Machine-learning estimates, not calculations

rutile SnO2, -4 state of substitutional Ge on the Sn sublattice diffusing with a Sn vacancy / surrogate r2SCAN / migration energy 2.41 eV